* Zn3MgO4 [Cmmm]: ML-r2SCAN0 static dielectric constant 15.9
* La2AlPO7 [P-1]: ML-r2SCAN, with HSE06's ε∞ static dielectric constant 14.1
* BaYCuO3 [P21/c]: ML-r2SCAN+U and HSE06 static dielectric constant 15.1
* BaLaFeMoO6 [C2221]: ML-r2SCAN+U and HSE06 static dielectric constant 35.5